GaTa4Te8 (space group F-43m)
functional: ML-r2SCAN+rVV10
bulk resistivity × electron mean free path: 60.2 ×10⁻¹⁶ Ω m²

CrAuSb (space group #216)
functional: ML-r2SCAN meta-GGA
bulk resistivity × electron mean free path: 17.3 ×10⁻¹⁶ Ω m²

Fe5Co6Si (space group #71)
functional: ML-r2SCAN meta-GGA
bulk resistivity × electron mean free path: 13.6 ×10⁻¹⁶ Ω m²

CaNi4Ge6 (space group #121)
functional: ML-r2SCAN meta-GGA
bulk resistivity × electron mean free path: 16.2 ×10⁻¹⁶ Ω m²

CaMnCu (space group P-62m)
functional: ML-r2SCAN meta-GGA
bulk resistivity × electron mean free path: 23.0 ×10⁻¹⁶ Ω m²

In18Co3Ni3Ge11As9 (space group #129)
functional: ML-r2SCAN meta-GGA
bulk resistivity × electron mean free path: 30.9 ×10⁻¹⁶ Ω m²

CaMg3Zn8 (space group Pbca)
functional: ML-r2SCAN meta-GGA
bulk resistivity × electron mean free path: 19.1 ×10⁻¹⁶ Ω m²

YTi2Al20 (space group #227)
functional: ML-r2SCAN meta-GGA
bulk resistivity × electron mean free path: 26.2 ×10⁻¹⁶ Ω m²

ZnAu6Ga2 (space group #38)
functional: ML-r2SCAN meta-GGA
bulk resistivity × electron mean free path: 14.1 ×10⁻¹⁶ Ω m²

NaSc5Cu2SiPd4 (space group #123)
functional: ML-r2SCAN meta-GGA
bulk resistivity × electron mean free path: 17.3 ×10⁻¹⁶ Ω m²

V3Fe (space group #225)
functional: ML-r2SCAN meta-GGA
bulk resistivity × electron mean free path: 8.6 ×10⁻¹⁶ Ω m²

Co2Al (space group #55)
functional: ML-r2SCAN meta-GGA
bulk resistivity × electron mean free path: 11.8 ×10⁻¹⁶ Ω m²

PtMg2PdCr (space group #123)
functional: ML-r2SCAN meta-GGA
bulk resistivity × electron mean free path: 15.2 ×10⁻¹⁶ Ω m²

Y2AgGa2 (space group #12)
functional: ML-r2SCAN meta-GGA
bulk resistivity × electron mean free path: 27.6 ×10⁻¹⁶ Ω m²

MgMnZn2 (space group #44)
functional: ML-r2SCAN meta-GGA
bulk resistivity × electron mean free path: 16.0 ×10⁻¹⁶ Ω m²

Nb2SbSe2 (space group #11)
functional: ML-r2SCAN+rVV10
bulk resistivity × electron mean free path: 34.0 ×10⁻¹⁶ Ω m²